At the ML-r2SCAN level, the (10-10) facet of hexagonal Ba3Ta6Si4O26 (#189) shows a filled surface states above valence top of 1.37 eV.